Machine-learning estimates (not calculations):

We ran ML-r2SCAN meta-GGA on IrSn3In3AlY4O24 (C2/c) (remark: without LO-TO splitting) and found that its top optical phonon is 784 cm⁻¹.

We ran ML-r2SCAN+rVV10 on TiLi4Se4 (P622) (temperature: 300) and found that its mean lattice thermal conductivity with one isotope of each element at 300 K by the Boltzmann equation in r2SCAN is 1.69 W/(m K).

When a (20-1)-oriented surface of Hf2Cu3NaO6 (C2/m) is calculated with ML-r2SCAN meta-GGA, the surface energy is 0.86 J/m².

We ran ML-r2SCAN+rVV10 with HSE06 band edges on P-421c Pd4S(100) on F-43m GaP(110) (remark: this method failed a lab check) and found that its electron barrier is 1.32 eV.

We ran ML-r2SCAN+U on NbMnLaBaO6 (P1) (at 300 K) and found that its isotopically pure lattice thermal conductivity is 2.58 W/(m K).

When the (101) surface of Zr2Zn2InSnPt6 (P4/mmm) is calculated with ML-RPBE, the adsorption energy of H by RPBE is -0.25 eV.

When a (100)-oriented surface of Rb2LiLaB2O6 (P2_1/c) is calculated with ML-r2SCAN meta-GGA, the surface energy is 0.55 J/m².

We ran ML-r2SCAN meta-GGA on CuBi2KTe4 (P-43m) (remark: without LO-TO splitting) and found that its top optical phonon is 144 cm⁻¹.

When LiCo3 (P6_322) is calculated with ML-r2SCAN meta-GGA, the mean linear thermal expansion at 300 K is 15.9 ppm/K.

When Cd3Te2Br2 (I213) is calculated with ML-DD-r2SCANH with spin-orbit coupling, the estimated band gap is 2.78 eV.

When CuScSe2 (P3m1) is calculated with ML-r2SCAN meta-GGA, the shear modulus is 33.1 GPa.

When the InGaP2(001)/RhO2 interface is calculated with ML-r2SCAN meta-GGA, the interface energy is -3.17 J/m².

We ran ML-r2SCAN meta-GGA on a (010)-oriented surface of Zn2PdSr8 (C2/m) and found that its adsorption energy of F by r2SCAN is -3.29 eV.

When a (001)-oriented surface of SnNb4Te (P4/nmm) is calculated with ML-r2SCAN+rVV10, the work function is 4.18 eV.

When the Mo(110)–ML WSSe (Se side down) interface is calculated with ML-r2SCAN+rVV10 with HSE06 band edges (remark: this method failed a lab check), the electron barrier is 0.89 eV.

We ran ML-r2SCAN meta-GGA on a-(SnO2)0.863(In2O3)0.053(MgO)0.053(ZnO)0.032 (remark: a learned potential made the glass) and found that its static dielectric constant is 14.7.

When Zn2Tl2W (Cmmm) is calculated with ML-r2SCAN meta-GGA, the energy of formation is 0.23 eV per atom.

We ran ML-r2SCAN meta-GGA on Sr3Ca on amorphous HfO2 with 2 O/nm² between them (remark: a learned potential made the glass) and found that its unrelaxed work of separation is 2.79 J/m².

We ran ML-r2SCAN meta-GGA on Rh9PdIr2Zn12 (C2/m) and found that its shear modulus is 78 GPa.

When vacancy-mediated O self-diffusion in Fe13O15 (P-1) (ion charge: 2, path: the easiest) is calculated with ML-HSE06 on a learned potential's paths, the migration barrier is 0.93 eV.

We ran ML-r2SCAN+D3 on a-Ga16Si10As26Se48 (remark: a learned potential made the glass) and found that its formation energy is -0.28 eV/atom.

When a dilute solid solution of scandium in Ag (I4/mmm) is calculated with ML-r2SCAN meta-GGA, the heat of solution from its element is -0.56 eV.

When Na4AlRh3S8 (R-3m) is calculated with ML-r2SCAN meta-GGA, the mean electron mass is 0.55 electron masses.

When FeB-structured TiSi(210) with a Fe(110) overlayer is calculated with ML-r2SCAN+rVV10 (remark: this method failed a lab check), the work of separation is 3.79 J/m².

When a-Ga0.6Y0.4O1.5/Ge is calculated with ML-r2SCAN with hybrid band edges (remark: a learned potential made the glass; this method failed a lab check), the electron barrier is 1.36 eV.

We ran ML-r2SCAN meta-GGA on the crystalline W3Zr–a-ZrO2 interface (remark: a learned potential made the glass; this method failed a lab check) and found that its effective work function is 3.76 eV.

When the (110) surface of Na2PtS3 (Fddd) is calculated with ML-r2SCAN meta-GGA, the ionization potential is 4.72 eV.

We ran ML-r2SCAN meta-GGA on Sn2MgCaBa (R3m) and found that its plasma frequency is 1.26 eV.

We ran ML-r2SCAN with hybrid band edges on a-YTaO4/Ge (remark: a learned potential made the glass; this method failed a lab check) and found that its electron barrier is 2.24 eV.

We ran ML-r2SCAN meta-GGA on AlK5O4 (Pbca) (temperature: 300) and found that its mean lattice thermal conductivity with one isotope of each element at 300 K by the Boltzmann equation in r2SCAN is 0.97 W/(m K).

We ran an ML model of a dielectric-dependent hybrid + SOC on the junction between KTa0.25Sb0.75O3 and PbHfO3 on LaAl0.25In0.75O3(001) (remark: this method failed a lab check) and found that its electron barrier from the first layer into the second is 2.05 eV.

When CaZr0.5Ge0.5O3/YGaO3 on NaNb0.75Sb0.25O3(001) is calculated with an ML model of a dielectric-dependent hybrid + SOC (remark: this method failed a lab check), the electron barrier from the first layer into the second is -0.28 eV.